To the reader: each result here is what a machine-learned model estimates the named functional would give, not a calculation or measurement. Some random noise has been added.

Here the relaxed separation energy per unit area for the K (110)/Ti-terminated 211 MAX-structured Ti2AlN (0001) junction incorporating 7.8 oxygen atoms per square nanometre (remark: not checked against measurements) is given by ML-estimated r2SCAN as 0.96 J/m².
Density functional theory with ML-estimated HSE06 puts the trap binding energy (last interstitial only, all species neutral, positive if trapped) for a single hafnium interstitial trapped by a vacant site bordered by two S in substitutional positions in silicon-I at 3.1 eV.
The work of adhesion (energy per area to part the interface into relaxed surfaces, leaving the impurity where the energy is lower) that ML-estimated r2SCAN assigns to an overlayer of Bi (0001) on Sc-terminated aluminium diboride-structured ScB2 (0001) with sulfur impurities at 9.9e14 cm⁻² at the buried interface (remark: not checked against measurements) is about 0.11 J/m².
For a P_{Si}-W_{Ge} pair in zinc-blende SiGe (alloy with ordered site occupancy), we find the ML-estimated HSE06 pair binding energy (neutral defects, positive = bound) to be 1.8 eV.
If you need the minimum segregation energy (interface minus semiconductor interior, at the most favourable site) for one scandium atom in an interstitial position located at the Si (001)/Zr0.7La0.3O1.85 boundary (remark: an idealized interface; a learned potential made the glass), ML-estimated r2SCAN gives -3.40 eV.
For the binding energy (positive if they attract) (between neutral defects) for the complex formed by the Zn interstitial and the S interstitial (Zn$_{\mathrm{i}}$–S$_{\mathrm{i}}$) in zinc-blende Si$_{0.5}$Ge$_{0.5}$ (atomically ordered alloy), the ML-estimated HSE06 value is about 1.2 eV.
For an interstitial chromium atom at the interface that Si (001) forms with Zr0.7La0.3O1.85 (remark: an idealized interface; a learned potential made the glass), the interface segregation energy expected from ML-estimated r2SCAN is 0.12 eV.
The trap binding energy (last interstitial only, all species neutral, positive if trapped) for diamond cubic Si containing interstitial nitrogen attached to a dopant-vacancy complex of composition Ga3V, according to ML-estimated HSE06, is 4.38 eV.
Result for Na on In's site next to Y on In's site in CuAu-I ordered InGaAs2 (P-4m2, an ordered alloy), ML-estimated HSE06 level, binding energy (neutral defects, positive = bound): 0.5 eV.
Estimated binding energy (> 0 is attractive) for neutral defects for interstitial Au next to interstitial Li in cubic Y2O3 (Ia-3) (ML-estimated HSE06): about 2.7 eV.
The interfacial work of separation that ML-estimated r²SCAN+rVV10 assigns to the Ba (110)/bixbyite-structured Sc2O3 (110) stack with 1.88 ML of fluorine between the layers (remark: this method failed a lab check: a work of adhesion's change between two substrates) is 1.2 J/m².
